monoclinic C13H12O3 in P2/m by ML-r2SCAN+rVV10 -> m_e* 6.0 m_e
monoclinic Ba2IrF8 in C2/m by ML-DFT-r2SCAN -> m_e* 28 m_e
CuCa(AsO4)(OH) in Pnma by ML-DFT-r2SCAN -> m_e* 7.4 m_e
tetragonal InHfF6 in I4/mmm by ML-r2SCAN+U -> m_e* 1.12 m_e
tetragonal La2AgLiO2S2 in P-4m2 by ML-DFT-r2SCAN -> m_e* 0.51 m_e
rhombohedral Al4Si3O12 in R3 by ML-DFT-r2SCAN -> m_e* 0.47 m_e
monoclinic CaMgO2 (calcium magnesium dioxide) in C2/m by ML-DFT-r2SCAN -> m_e* 0.53 m_e
triclinic C8H4F4N2O in P-1 by ML-r2SCAN+rVV10 -> m_e* 5.5 m_e
orthorhombic KAgZnS2 in Cmme by ML-r2SCAN+rVV10 -> m_e* 0.39 m_e
tetragonal Fr4Ta4TiSe22 in I4cm by ML-r2SCAN+rVV10 -> m_e* 2.50 m_e
triclinic GdBiMn2O2S2 in P-1 by ML-DFT-r2SCAN -> m_e* 1.47 m_e
GeS2 in F222 by ML-DFT-r2SCAN -> m_e* 1.06 m_e
monoclinic ScSnF5 in Cm by ML-DFT-r2SCAN -> m_e* 1.36 m_e
monoclinic LiSr2AtO6 in C2/m by ML-DFT-r2SCAN -> m_e* 0.72 m_e
monoclinic SrLaNbVO6 in Pc by ML-r2SCAN+U -> m_e* 3.0 m_e
CrS2 in Fdd2 by ML-DFT-r2SCAN -> m_e* 3.3 m_e
orthorhombic Co5Bi3Te2O17 in Pnma by ML-r2SCAN+U -> m_e* 1.60 m_e
triclinic C12H14La2O6P2Zn in P-1 by ML-r2SCAN+rVV10 -> m_e* 6.5 m_e
orthorhombic Ga8SbAs7 in Cmce by ML-DFT-r2SCAN -> m_e* 0.065 m_e
triclinic Rb4Nb2BiSb4Te6As in P-1 by ML-r2SCAN+rVV10 -> m_e* 0.88 m_e
rhombohedral InScF6 in R-3 by ML-r2SCAN+rVV10 -> m_e* 0.72 m_e
orthorhombic Ba3In2WO9 in Immm by ML-DFT-r2SCAN -> m_e* 2.8 m_e
Al3Tl3GeI14Br2 in I41/amd by ML-r2SCAN+rVV10 -> m_e* 1.29 m_e
monoclinic TiGe2F8 in C2/m by ML-r2SCAN+U+rVV10 -> m_e* 16.6 m_e
tetragonal MgHgS2 in P-4m2 by ML-r2SCAN+rVV10, without spin-orbit coupling, over all directions -> m_e* 0.194 m_e
monoclinic Ag2HgGeSeS3 in Cm by ML-r2SCAN+rVV10 -> m_e* 0.121 m_e
InAl2Sb3 in Cc by ML-r2SCAN+rVV10 -> m_e* 0.244 m_e
trigonal ZnSnF6 (zinc hexafluorostannate) in P-31c by ML-DFT-r2SCAN -> m_e* 0.53 m_e
triclinic Sr6Sn2NH in P1 by ML-DFT-r2SCAN -> m_e* 0.35 m_e
LiBi2VO6 in Cc by ML-r2SCAN+rVV10 -> m_e* 1.81 m_e
monoclinic Na5Sr2AgGe2S13 in C2/c by ML-DFT-r2SCAN -> m_e* 1.68 m_e
Nb3O2Cl5 in Pnnm by ML-DFT-r2SCAN -> m_e* 3.6 m_e